Estimates, from a fitted model

For each compound: ML-estimated band gap [eV]; ML-estimated Debye temperature [kelvins]
Ni0.9Fe0.1O is 3.72, 585
Cd0.97Ca0.03O is 2.63, 340
K1.8Rb0.2S is 2.46, 234
Sn0.93In0.07S is 1.08, 218
SrCa4BaS6 is 3.99, 353
MnGeC0.08N1.92 is 2.65, 538
As3F4O10SbSr3 is 4.43, 341
Ag0.4838Li0.1613Ga0.615Ge0.38Se2 is 2.07, 209
Al6Cu3Mo2O18 is 2.82, 511
HfS1.33Se0.67 is 1.64, 215
CsCeCdS3 is 2.67, 192
K2TiW0.25Te0.75O6 is 2.95, 524
PrIn0.1B0.9S3 is 2.57, 288
Al0.1215Sr0.0135Ga0.365In0.5P is 2.03, 353
NaCaFe2F9 is 3.84, 392
BeAg2GeTe4 is 0.95, 187
Cs2W0.95V0.05S4 is 2.26, 132
Fe0.188Ni0.752In0.01Cr0.05O is 2.92, 537
monoclinic La4Se3F0.6Br5.4 (C2/c) is 3.03, 199
LaNb2HO7 is 3.64, 394
Y2.94Fe0.06Si3O10F is 4.77, 572
Tb2Al9Ga3Sb14 is 0.83, 259
Tl0.6Ba1.4InSbSe5 is 1.77, 173
Na2Ga2GeSe6 is 2.57, 189